Note: every value here is a machine-learned estimate of the named method's result; none was calculated or measured. Some random noise has been added.

The surrogate r2SCAN functional places the bulk-to-interface transfer energy (dopant energy at the best interface site minus that in the semiconductor) for boron at an interstitial site where platinum monogermanide meets silicon (111) (remark: an idealized interface) at -2.3 eV.
The interfacial segregation energy (energy at the preferred interface site, taking the semiconductor interior as zero) obtained with surrogate r2SCAN for one gallium atom in place of a host Si atom located at the silicon (111)/YIn boundary (remark: an idealized interface) is -0.95 eV.
The minimum segregation energy (interface minus semiconductor interior, at the most favourable site) for platinum digermanide on germanium (001) with the Ti_i defect at the interface (remark: an idealized interface), according to surrogate r2SCAN, is about -2.9 eV.
The surrogate r2SCAN data give the interfacial dopant segregation energy for the F_i defect where Y2In meets silicon (111) (remark: an idealized interface) as about -4.20 eV.
The short answer is that the surrogate r2SCAN interfacial segregation energy (energy at the preferred interface site, taking the semiconductor interior as zero) for strontium monosilicide (relaxed from COD 1538529) on silicon (110) with a substitutional nitrogen atom at the interface (remark: an idealized interface) is about -2.07 eV.
For interstitial nitrogen at an interface site in the a-Sc0.9Hf0.1O1.55/silicon (001) stack (remark: an idealized interface; a learned potential made the glass), we find the surrogate r2SCAN best-site segregation energy to be -1.7 eV.
Here the segregation energy (final minus initial energy as the dopant leaves the semiconductor interior for the best interface site) for one aluminum atom in place of a host Ge atom at the YIr2/germanium (110) interface (remark: an idealized interface) is given by surrogate r2SCAN as -1.1 eV.
At the surrogate r2SCAN level, the dopant segregation energy (best interface site relative to the semiconductor interior, negative if the interface is preferred) for the a-Sc0.8Y0.2O1.5/silicon (001) interface with aluminum on the Si sublattice (remark: an idealized interface; a learned potential made the glass) is about 0.1 eV.
Our surrogate r2SCAN estimate of the interfacial segregation energy for an interstitial scandium atom at the silicon (111) face beneath a layer of palladium monotelluride (remark: an idealized interface) is -3.19 eV.
Property: segregation energy (negative when the best interface site is more stable than a site inside the semiconductor); system: the Al_Si substitutional defect at the boundary between silicon (001) and a film of zirconium monogermanide (remark: an idealized interface); surrogate r2SCAN value: -1.4 eV.
The predicted segregation energy (dopant energy at the best interface site minus that inside the semiconductor) for the a-TaYO4/silicon (001) interface with substitutional tin on the Si site (remark: an idealized interface; a learned potential made the glass), using surrogate r2SCAN, is 0.2 eV.
Note on the In_Si substitutional defect at an interface site in the Hf5Si3 (Mn5Si3 type)/silicon (111) stack (remark: an idealized interface): segregation energy per atom (most stable interface position minus a position inside the semiconductor) with surrogate r2SCAN is -1.05 eV.
For beryllium occupying one Si site at the plane of contact between hafnium carbide and SiGe (001) (remark: an idealized interface), the interface segregation energy at the surrogate r2SCAN level of theory is -1.00 eV.
